Surrogate-model predictions for possibly hypothetical materials (not simulated directly):

[ML-r2SCAN+rVV10] CsYCdTe3 [Cmcm], (010) surface: ionization potential = 2.91 eV
[ML-r2SCAN+rVV10] BiCd2GaO6 (20-3) [Cc]: ionization potential = 6.59 eV
[ML-r2SCAN] Tb3Si2S8Cl (010) [C2/c] (remark: 4f levels left out): ionization potential = 6.66 eV
[ML-r2SCAN+rVV10] Na2C2 (100) [I4_1/acd]: ionization potential = 4.85 eV
[ML-r2SCAN+rVV10] TaAs3O7 (10-1) [P-1]: ionization potential = 6.18 eV
[ML-r2SCAN] Al2ScN3 (10-12) [P-3m1]: ionization potential = 4.12 eV
[ML-r2SCAN+rVV10] Be3N6Te2 (131) [C2/m]: ionization potential = 5.30 eV
[ML-r2SCAN] HgAs2 (111) [P4_32_12]: ionization potential = 4.89 eV
[ML-r2SCAN+U] Sr2ZnCoO4 [P21/m], (001) surface: ionization potential = 3.70 eV
[ML-r2SCAN] PdSn15S32 (0001) [R-3m]: ionization potential = 6.62 eV
[ML-r2SCAN] Ca2AsH [R-3m], (0001) surface: ionization potential = 3.14 eV
[ML-r2SCAN] BaAs2O4 (101) [P2_1/c]: ionization potential = 5.56 eV
[ML-r2SCAN+rVV10] SrO (110) [P4/nmm]: ionization potential = 3.52 eV
[ML-r2SCAN] Mg6SiO8 (211) [P4_332]: ionization potential = 5.07 eV
[ML-r2SCAN] W2B2O9 (001) [C2]: ionization potential = 8.51 eV
[ML-r2SCAN+rVV10] Rb2CeP2S7 [C2], (131) surface: ionization potential = 4.43 eV
[ML-r2SCAN] FrSH (001) [P4/nmm]: ionization potential = 4.13 eV
[ML-r2SCAN] YGaS3 [P63cm], (11-20) surface: ionization potential = 6.12 eV
[ML-r2SCAN] AgCrS2 (11-20) [R-3m]: ionization potential = 5.65 eV
[ML-r2SCAN] Al7RhO12 (110) [P-1]: ionization potential = 5.60 eV
[ML-r2SCAN] ThHf2O6 [C2/m], (111) surface: ionization potential = 6.59 eV
[ML-r2SCAN] Mg7Zn7HgSe15 (201) [P4/nmm]: ionization potential = 5.73 eV
[ML-r2SCAN] Ag2TiSeS2 [Cmc21], (100) surface: ionization potential = 5.89 eV
[ML-r2SCAN] Pr2(O2)(OH)2 (001) [C2/m] (remark: 4f levels left out): ionization potential = 4.89 eV
[ML-r2SCAN+rVV10] Ca5SnS6 (201) [C2/m]: ionization potential = 4.62 eV
[ML-r2SCAN] ThRu4Sb12 (110) [Im-3]: ionization potential = 4.67 eV
[ML-r2SCAN] AcSn2Se2I3 (010) [Cmcm]: ionization potential = 5.47 eV
[ML-r2SCAN+rVV10] MnMo2O8 (0001) [P-3]: ionization potential = 9.08 eV
[ML-r2SCAN+rVV10] CsAu3Se2 (10-10) [P-3m1]: ionization potential = 4.53 eV
[ML-r2SCAN] Li2HfF6 (11-21) [P-3m1]: ionization potential = 9.71 eV
[ML-r2SCAN+rVV10] Na2MgSe2 (102) [P4_2/nmc]: ionization potential = 4.65 eV
[ML-r2SCAN+rVV10] Mg4ZrS5 (11-24) [P6_3/mmc]: ionization potential = 3.72 eV